ML-r2SCAN gives AuCaHg (P$\bar{6}$2m) a fraction of incident sunlight absorbed by an opaque specimen of 32.2 %.
ML-r²SCAN+rVV10 predicts that Na26H40O2 (P-1) has a C12 of 11 GPa.